Machine-learning estimates, not calculations

Within ML-predicted r2SCAN+rVV10, the interface between Ce(111) and ZrO2(001) (tetragonal zirconia structure) (remark: this method failed a lab check: a work of adhesion's change between two substrates) is found to have an interfacial work of separation of 2 J m-2.